## bilayer Sb2TeS2
ML-r2SCAN+rVV10 results
remark: this method failed a lab check
energy per unit area required to separate the layers: 0.298 J/m2

## two-layer NaInI₄O₁₂
ML-r2SCAN+rVV10 results
remark: this method failed a lab check
energy per unit area required to separate the layers: 0.756 J/m2

## two-layer Ta₂PtSe₆
ML-r2SCAN+rVV10 results
remark: this method failed a lab check
energy per unit area required to separate the layers: 0.343 J/m2

## bilayer TaCa2Te3
ML-r2SCAN+rVV10 results
remark: this method failed a lab check
energy per unit area required to separate the layers: 0.337 J/m2

## bilayer CuC3NH4I
ML-r2SCAN+rVV10 results
remark: this method failed a lab check
energy per unit area required to separate the layers: 0.224 J/m2

## two-layer NiAgAs₂S₆
ML-r2SCAN+rVV10 results
remark: this method failed a lab check
energy per unit area required to separate the layers: 0.314 J/m2

## bilayer TiSe2
ML-r2SCAN+rVV10 results
remark: this method failed a lab check
energy per unit area required to separate the layers: 0.329 J/m2

## two-layer CoPS₃
ML-r2SCAN+rVV10 results
remark: this method failed a lab check
energy per unit area required to separate the layers: 0.294 J/m2

## two-layer NbFeTe₄
ML-r2SCAN+rVV10 results
remark: this method failed a lab check
energy per unit area required to separate the layers: 0.365 J/m2

## two-layer TaGe₂Te₂
ML-r2SCAN+rVV10 results
remark: this method failed a lab check
energy per unit area required to separate the layers: 0.353 J/m2

## bilayer PtTeSe
ML-r2SCAN+rVV10 results
remark: this method failed a lab check
energy per unit area required to separate the layers: 0.387 J/m2

## two-layer Ti₂AsTe₂
ML-r2SCAN+rVV10 results
remark: this method failed a lab check
energy per unit area required to separate the layers: 0.371 J/m2

## two-layer ZnBr₂
ML-r2SCAN+rVV10 results
remark: this method failed a lab check
energy per unit area required to separate the layers: 0.189 J/m2

## two-layer Ni₅Al₂Te₄
ML-r2SCAN+rVV10 results
remark: this method failed a lab check
energy per unit area required to separate the layers: 0.390 J/m2

## two-layer AcTe₂Se
ML-r2SCAN+rVV10 results
remark: this method failed a lab check
energy per unit area required to separate the layers: 0.361 J/m2

## bilayer LiPH2O2
ML-r2SCAN+rVV10 results
remark: this method failed a lab check
energy per unit area required to separate the layers: 0.153 J/m2

## two-layer Sb₃S₄
ML-r2SCAN+rVV10 results
remark: this method failed a lab check
energy per unit area required to separate the layers: 0.333 J/m2

## two-layer NiAsSe₃
ML-r2SCAN+rVV10 results
remark: this method failed a lab check
energy per unit area required to separate the layers: 0.311 J/m2

## bilayer Ru2PtS6
ML-r2SCAN+rVV10 results
remark: this method failed a lab check
energy per unit area required to separate the layers: 0.418 J/m2

## two-layer CoNbS₄
ML-r2SCAN+rVV10 results
remark: this method failed a lab check
energy per unit area required to separate the layers: 0.343 J/m2

## two-layer K₂TeO₃
ML-r2SCAN+rVV10 results
remark: this method failed a lab check
energy per unit area required to separate the layers: 0.300 J/m2

## two-layer FeI₂
ML-r2SCAN+rVV10 results
remark: this method failed a lab check
energy per unit area required to separate the layers: 0.216 J/m2

## two-layer CrSe₃
ML-r2SCAN+rVV10 results
remark: this method failed a lab check
energy per unit area required to separate the layers: 0.367 J/m2

## two-layer VOF₃
ML-r2SCAN+rVV10 results
remark: this method failed a lab check
energy per unit area required to separate the layers: 0.230 J/m2